Machine-learning estimates for known or invented materials (not calculations):

Ag<sub>5</sub>Zn intermetallic (space group Cmmm)
functional: ML-DFT-r2SCAN
E<sub>f</sub>: 0.00 eV per atom

VB<sub>2</sub> in contact with AlGaAs<sub>2</sub>(001)
functional: ML-DFT-r2SCAN
interfacial energy: 1.88 J m⁻²

NiTi(BO<sub>3</sub>)<sub>2</sub> (space group R-3)
functional: ML-r2SCAN+U
average electron effective mass: 7.3 m₀

interface of AlAs<sub>1−x</sub>Sb<sub>x</sub> (x = 0.25) with Zn<sub>0.875</sub>Mg<sub>0.125</sub>S<sub>0.125</sub>Se<sub>0.875</sub>, (001) orientation, at the in-plane lattice constant of In<sub>0.3125</sub>Al<sub>0.6875</sub>As
functional: ML-HSE06 + spin-orbit coupling
remark: this method failed a lab check
valence-band edge of AlAs<sub>0.75</sub>Sb<sub>0.25</sub> above that of Zn<sub>0.875</sub>Mg<sub>0.125</sub>S<sub>0.125</sub>Se<sub>0.875</sub>: 0.92 eV

barium tin niobium oxide (Ba<sub>6</sub>SnNb<sub>4</sub>O<sub>18</sub>) (space group R-3m), H<sub>O</sub> center
functional: ML-r2SCAN with HSE06 band edges
remark: further charges may be stable
(0/-) level relative to the valence band maximum: 4.23 eV

BiF<sub>3</sub> (bismuth trifluoride) (space group P4/mbm)
functional: ML-DFT-r2SCAN
hole effective mass: 1.83 m₀

Rb<sub>3</sub>Sb (rubidium antimonide) (space group Fm-3m), (111) facet
functional: ML-r2SCAN+rVV10
ionisation energy: 1.83 eV

NbGa<sub>3</sub> in contact with ZnO(000-1)
functional: ML-r2SCAN with HSE06 band edges
remark: this method failed a lab check
Schottky barrier Φ<sub>n</sub>: -0.33 eV